- TlPHS₃ (C2/m, No. 12): ML-r2SCAN meta-GGA estimated electronic band gap 2.4 eV
- SrNiCo₂MnSi (P3m1, No. 156): ML-r2SCAN meta-GGA estimated electronic band gap 0.0 eV